Estimates for ideal, clean interfaces

| compound | functional | remark | work of interfacial separation [J m-2] |
|---|---|---|---|
| NaCl-type TbTe(100)/cubic KCl(110) junction | ML-estimated r2SCAN+rVV10 | this method failed a lab check: work of separation | 0.35 |
| cubic NiAl(110)/orthorhombic LaGaO3(001) junction | ML-estimated r2SCAN+rVV10 | this method failed a lab check: work of separation | 1.47 |
| cubic YSb(100)/tetragonal Nb3Si2(100) junction | ML-estimated r2SCAN+rVV10 | - | 1.91 |
| Fm-3m LuS(100) on I-42d MgSiAs2(001) | ML-estimated r2SCAN+rVV10 | this method failed a lab check: work of separation | 1.14 |
| TaN(11-20) [P-62m]/cubic HfN(100) junction | ML-estimated r2SCAN+rVV10 | - | 2.94 |
| P21212 Pd7Se4(010) on Fm-3m Co2FeAl(111) | ML-estimated r2SCAN+rVV10 | - | 3.11 |
| CsCl-type YAg(100)/NaCl-type TbAs(100) junction | ML-estimated r2SCAN+rVV10 | - | 2.19 |
| orthorhombic TaNi3(010)/cubic CdSe(110) junction | ML-estimated r2SCAN+rVV10 | this method failed a lab check: work of separation | 2.22 |
| hexagonal Sr(0001)/trigonal Sc2C(0001) junction | ML-estimated r2SCAN+rVV10 | - | 1.43 |
| orthorhombic PtSi(100)/cubic Nb3Ge(100) junction | ML-estimated r2SCAN+rVV10 | - | 3.81 |
| Pm-3n Nb3Sn(100) on P4/nmm ThOTe(001) | ML-estimated r2SCAN+rVV10 | this method failed a lab check: work of separation | 1.18 |
| orthorhombic Nb5B6(010)/hexagonal TaB2(10-11) junction | ML-estimated r2SCAN+rVV10 | - | 4 |